These calculated values have been blurred a little, so none is exact

When lanthanum substituting for zirconium in zircon (ZrSiO4) is calculated with approximate HSE06, the (1−/0) defect level above the top of the valence band is 0.43 eV.
When F on C's site next to Ti on Si's site in 4H-SiC (space group P63mc) is calculated with approximate HSE06, the (1−/0) defect level above the top of the valence band is 2.9 eV.
We ran approximate HSE06 on the complex formed by magnesium substituting for hafnium and scandium substituting for hafnium in HZO (space group Pc, monoclinic) (chemically ordered alloy) (remark: the host may rearrange around Mg_Hf–Sc_Hf(+2); the host may rearrange around Mg_Hf–Sc_Hf(+1)) and found that its (1+/2+) defect level above the top of the valence band is 0.73 eV.
We ran approximate HSE06 on Ti on Zr's site next to a vacancy of O in monoclinic ZrO2 (space group P21/c) and found that its (1−/0) defect level above the top of the valence band is 4 eV.
When the complex formed by aluminum substituting for tin and gallium substituting for tin in cassiterite (tin dioxide) is calculated with approximate HSE06 (remark: the host may rearrange around Al_Sn–Ga_Sn(+1); a lower state of Al_Sn–Ga_Sn(+1) may be missing), the (1−/1+) defect level above the top of the valence band is 0.4 eV.
When the complex formed by sulfur substituting for oxygen and tin substituting for hafnium in m-hafnium oxide is calculated with approximate HSE06 (remark: the host may rearrange around S_O–Sn_Hf(+6); S_O–Sn_Hf(+6) may not be converged; a level of S_O–Sn_Hf may be missing), the (4+/6+) defect level above the top of the valence band is 0.45 eV.
We ran approximate HSE06 on the complex formed by interstitial fluorine and interstitial hydrogen in gallium nitride (remark: F_i–H_i can rearrange into a lower defect) and found that its (0/1+) defect level above the top of the valence band is 0.17 eV.
When the complex formed by indium substituting for gallium and lithium substituting for gallium in monoclinic gallium oxide is calculated with approximate HSE06 (remark: the host may rearrange around In_Ga–Li_Ga(+1)), the (0/1+) defect level above the top of the valence band is 1.09 eV.
We ran approximate HSE06 on C on S's site next to N on S's site in 2H-MoS2 (space group P63/mmc) (remark: C_S–N_S(-3) has its parts in two layers; at or just beyond a band edge in HSE06) and found that its (3−/1−) defect level above the top of the valence band is 1.98 eV.
When the complex formed by beryllium substituting for boron and a boron vacancy defect in c-boron nitride is calculated with approximate HSE06 (remark: Be_B–v_B(-3) may not be converged; Be_B–v_B(-4) may not be converged; Be_B–v_B can rearrange into a lower defect), the (4−/3−) defect level above the top of the valence band is 5.01 eV.
We ran approximate HSE06 on nitrogen substituting for oxygen in IGZO (space group P2/m, monoclinic) (chemically ordered alloy) and found that its (1−/0) defect level above the top of the valence band is 2 eV.
We ran approximate HSE06 on zinc substituting for aluminum in aluminum nitride and found that its (1−/0) defect level above the top of the valence band is 0.44 eV.